# Neural-network predictions for possibly hypothetical materials

Calculations on monoclinic calcium palladium silicide Ca3PdSi2 (P21/c, No. 14) with ML-r2SCAN yield a formation enthalpy of -0.63 eV atom⁻¹.

Calculations on monoclinic PtGe15O32 (C2, No. 5) with ML-HSE06 yield an estimated Eg of 3.59 eV.